Surrogate-model predictions for known or invented materials (not simulated directly).

[ML-hybrid DFT (HSE06)] GeVRuO6 (No. 149): predicted band gap = 1.46 eV
[ML-r2SCAN with HSE06's shift] (Si0.85Hf0.15)O2 glass (remark: a learned potential made the glass; this method failed a lab check): predicted Tauc gap = 6.54 eV